Estimates for ideal, clean interfaces

Crystal  Theory  Work of separation [J/m²]
Cu (100) deposited on ZrAl3 (101)  ML-r2SCAN+rVV10  3.2